Ga5Si (C2/m) | ML-DFT (r2SCAN) | ħω_p: 9.49 eV
NiRhGaAl (Pmmm) | ML-DFT (r2SCAN) | ħω_p: 5.78 eV
Y7InCu2Ir5Pd (Cmc2_1) | ML-DFT (r2SCAN) | ħω_p: 2.70 eV
Nb2Ni3Mn (Cmcm) | ML-DFT (r2SCAN) | ħω_p: 2.27 eV
NiCuSe2 (P-4m2) | ML-r²SCAN+rVV10 | ħω_p: 3.49 eV
GdTiV2Fe7C3 (Pmmm) | ML-DFT (r2SCAN) | ħω_p: 2.52 eV
CaMo2P3Rh4 (P-3m1) | ML-DFT (r2SCAN) | ħω_p: 3.09 eV
ZrScAl4CoSi2 (P-6) | ML-DFT (r2SCAN) | ħω_p: 3.00 eV
HfRhBi (Pnma) | ML-r²SCAN+rVV10, from the Fermi surface | average plasma frequency: 1.72 eV
YBe2Te14Rh7 (P4/mmm) | ML-DFT (r2SCAN) | ħω_p: 1.45 eV
ScIn12Ge3 (P4/mmm) | ML-DFT (r2SCAN) | ħω_p: 5.97 eV
La10Co3Pd5Pt2C5 (R-3m) | ML-DFT (r2SCAN) | ħω_p: 1.85 eV